ML-r2SCAN+rVV10 predicts that NbTe4(100) on HfGeTe4(010) has an interface dipole of 0.20 eV.
ML-r2SCAN+rVV10 predicts that MnF2(101) on Sc2Si2O7(010) has an interface dipole of 1.03 eV.
ML-r2SCAN+rVV10 predicts that KCl(110) on PtS(112) has an interface dipole of -1.98 eV.
ML-r2SCAN+rVV10 gives CoB(210) on BaSnO3(110) an interface dipole of 0.62 eV.
ML-r2SCAN+rVV10 gives rhombohedral BaTiO3(11-20) on GdAlO3(001) an interface dipole of -0.84 eV.
ML-r2SCAN+rVV10 gives Zr3Si(100) on ScPdSb(110) an interface dipole of -0.49 eV.
ML-r2SCAN+rVV10 predicts that Pnma MoO3(100) on P2/c ScNbO4(010) has an interface dipole of -0.07 eV.
ML-r2SCAN+rVV10 predicts that Sr3Sn2O7(100) on B6As(01-12) has an interface dipole of -3.57 eV.